{"compound": "Hf₃V₂Sn₃", "space_group": "P-62m", "method": "ML-r2SCAN meta-GGA", "real relative permittivity (n² − k²) at 633 nm": 6.1}
{"compound": "ScSb₃Ir₃Pd₂", "space_group": "C2/m", "method": "ML-r2SCAN meta-GGA", "real relative permittivity (n² − k²) at 633 nm": 3.5}
{"compound": "TiTaGe", "space_group": "Pnma", "method": "ML-r2SCAN meta-GGA", "real relative permittivity (n² − k²) at 633 nm": 3.1}
{"compound": "TaBi₄Ru₃RhN", "space_group": "Pmma", "method": "ML-r²SCAN+rVV10", "real relative permittivity (n² − k²) at 633 nm": 4.5}
{"compound": "CaYGa₄AgIr", "space_group": "P4/mmm", "method": "ML-r2SCAN meta-GGA", "real relative permittivity (n² − k²) at 633 nm": -4.9}
{"compound": "Nb₂MnIn", "space_group": "P4/mmm", "method": "ML-r2SCAN meta-GGA", "real relative permittivity (n² − k²) at 633 nm": 4.1}
{"compound": "HfCo₄B₄", "space_group": "P4₂/n", "method": "ML-r2SCAN meta-GGA", "real relative permittivity (n² − k²) at 633 nm": 3.9}
{"compound": "Ba₂Ni₃AlSi₄", "space_group": "P-4m2", "method": "ML-r2SCAN meta-GGA", "real relative permittivity (n² − k²) at 633 nm": -0.8}
{"compound": "Co₅Ga", "space_group": "Pnnm", "method": "ML-r2SCAN meta-GGA", "real relative permittivity (n² − k²) at 633 nm": -9.3}
{"compound": "Ru3IrSi4", "space_group": "Im-3m", "method": "ML-r2SCAN meta-GGA", "real relative permittivity (n² − k²) at 633 nm": 8.2}
{"compound": "ZrMoAl₆", "space_group": "P4/mmm", "method": "ML-r2SCAN meta-GGA", "real relative permittivity (n² − k²) at 633 nm": 16.3}
{"compound": "CrRhPd₂", "space_group": "Pmm2", "method": "ML-r2SCAN meta-GGA", "real relative permittivity (n² − k²) at 633 nm": -13.5}